Properties predicted by machine learning for materials that may not exist (not simulated directly).

Within ML-r2SCAN meta-GGA, VPd₂ on InGaAs₂(001) is found to have a γ_int of 0.37 J m⁻².
The (100) surface of Ag2BiSbPd2 (space group P21/c) was studied in ML-BEEF-vdW, on RPBE's structures, where its adsorption energy ΔE_ads of OOH calculated with the BEEF-vdW functional equals 3.85 eV.
Cr₃Ge on c-BN(110) was studied in ML-r2SCAN meta-GGA, where its γ_int equals 4.07 J m⁻².
Within ML-r2SCAN meta-GGA, amorphous B₄₀.₄In₁.₇O₄₇.₅N₁₀.₄ (remark: a learned potential made the glass) is found to have a static relative permittivity of 4.29.
Ca₃ZnRuO₆ (space group R-3c, #167) (calculated at 300 K) was studied in ML-r2SCAN meta-GGA, where its isotopically pure lattice thermal conductivity equals 2.77 W/m-K.
Within ML-r²SCAN+rVV10, an orthorhombic CrB(010)/fcc Cu(100) stack (remark: this method failed a lab check) is found to have an ideal work of separation (W_sep) of 3.84 J m⁻².
A (0001) slab of RhPt₂ (space group P6₃/mmc, #194) was studied in ML-r²SCAN+rVV10, where its vacuum work function equals 5.59 eV.
Within ML-r²SCAN+rVV10, the MoB(112)–Cu(001) interface (remark: this method failed a lab check) is found to have a separation work of 3.60 J m⁻².
Within ML-r2SCAN meta-GGA, VCr₂ (space group Cmcm, #63) is found to have a bulk modulus B_0 of 116 GPa.
Within ML-HSE06 hybrid DFT, vanadium replacing titanium in Ca₂TiO₄ (space group Pnma, #62) (remark: further charges may be stable) is found to have a (0/-1) level relative to the valence band maximum of 4.69 eV.
the InSb/In₀.₈₇₅Ga₀.₁₂₅P₀.₅Sb₀.₅ heterojunction, strained to InAs (001) was studied in ML-HSE06+SOC (remark: this method failed a lab check), where its valence band lineup (InSb measured from In₀.₈₇₅Ga₀.₁₂₅P₀.₅Sb₀.₅) equals 0.66 eV.
A (111) slab of RbTcO₃ (space group Pm-3m, #221) was studied in ML-RPBE, where its CO adsorption energy (RPBE) equals -0.75 eV.
V3Pd on amorphous Al2O3 was studied in ML-r2SCAN meta-GGA (remark: a learned potential made the glass), where its unrelaxed work of separation equals 2.11 J m⁻².
K₃LiZr₂O₆ (space group C2/c, #15) (calculated at 300 K) was studied in ML-r2SCAN meta-GGA, where its isotopically pure lattice thermal conductivity equals 2.18 W/m-K.
The (0001) surface of LiHoMg2Te4 (space group P-3m1) was studied in ML-r²SCAN+rVV10 (remark: 4f levels left out), where its ionization potential (IP) equals 4.32 eV.
Within ML-r2SCAN meta-GGA, a (11-1) slab of BaCa₂Ge₃S₉ (space group P1, #1) (from the bulk band edges) is found to have an ionization potential (IP) of 6.14 eV.
the Mg₀.₂₅Zn₀.₇₅Se/ZnTe heterojunction, strained to Ge (110) was studied in ML-HSE06+SOC (remark: this method failed a lab check), where its valence band lineup (Zn₀.₇₅Mg₀.₂₅Se measured from ZnTe) equals -1.44 eV.
Ba₂NbN₃ (space group P-1, #2) was studied in ML-r2SCAN meta-GGA, where its ε(0) equals 18.4.
2L-ZnI₂ was studied in ML-r²SCAN+rVV10 (remark: this method failed a lab check), where its work of adhesion (W_ad) equals 0.189 J m⁻².
amorphous La76Al24 oxide was studied in ML-r²SCAN+rVV10 (remark: a learned potential made the glass), where its density equals 5.70 g/cm^3.
Si₃As₂S₃ (space group P2₁/c, #14) was studied in ML-r²SCAN+rVV10, where its shear modulus G equals 15.6 GPa.
ZrVSi₂O₇ (space group C2, #5) was studied in ML-r²SCAN+U, where its electron effective mass equals 3.5 m0.
Within ML-r2SCAN meta-GGA, Y₂CdS₄ (space group P1, #1) (calculated at 300 K) is found to have an isotopically pure lattice thermal conductivity of 2.09 W/m-K.
Within ML-r2SCAN meta-GGA, a (01-1) slab of Sr₂YInTe₅ (space group P1, #1) (from the bulk band edges) is found to have an ionization potential (IP) of 5.12 eV.
a Mn₃Pt gate electrode on a-Al₂O₃ was studied in ML-r2SCAN meta-GGA (remark: a learned potential made the glass; this method failed a lab check), where its effective gate work function φ_m,eff equals 4.56 eV.
Within ML-r²SCAN+rVV10, a hexagonal Ru(10-10)/tetragonal Zn₃P₂(001) stack (remark: this method failed a lab check) is found to have an ideal work of separation (W_sep) of 3.02 J m⁻².
the rutile IrO₂(100)/monoclinic CaGa₄O₇(100) interface was studied in ML-r²SCAN+rVV10 with HSE06 band edges (remark: this method failed a lab check), where its n-type Schottky barrier equals 2.00 eV.
an orthorhombic TiGe₂(010)/cubic BAs(111)A stack, fit 2 was studied in ML-r²SCAN+rVV10 (remark: this method failed a lab check), where its ideal work of separation (W_sep) equals 2.11 J m⁻².
Within ML-r2SCAN meta-GGA, amorphous Zn-Ge-In-O (cation ratio Zn:Ge:In = 43:30:27) (remark: a learned potential made the glass) is found to have a static relative permittivity of 12.5.
SnCl₂F₂ (space group P4/nmm, #129) was studied in ML-rev-vdW-DF2, where its estimated band gap equals 2.17 eV.
the L12 VIr₃(100)/half-Heusler NbFeSb(110) interface was studied in ML-r²SCAN+rVV10 with HSE06 band edges (remark: this method failed a lab check), where its n-type Schottky barrier equals 0.52 eV.
Within ML-r²SCAN+rVV10, Ba₅Sn₃GeS₁₁ (space group C2/m, #12) is found to have a shear modulus G of 18.2 GPa.